crystal  symmetry  theory  remark  result
amorphous Zn40Te39Fe18Ge3 oxide  -  ML-r2SCAN+rVV10  a learned potential made the glass  Young's modulus 60 GPa
BeB4O7  Pmn21  ML-HSE06 with spin-orbit coupling where it matters, over all directions  -  mean electron mass 0.86 electron masses
orthorhombic Y2CoB5Rh5  Pmmm, #47  ML-r2SCAN meta-GGA  -  plasma frequency 3.21 eV
amorphous Si24.8Al8.4B5O46.4N15.5  -  ML-r2SCAN with HSE06's shift  a learned potential made the glass; this method failed a lab check  predicted Tauc gap 5.72 eV